Estimates for ideal, clean interfaces

| formula | theory | work of separation [J/m2] |
|---|---|---|
| I4/mcm CoSn2(101) on Fm-3m YP(100) | ML-r2SCAN+rVV10 | 0.82 |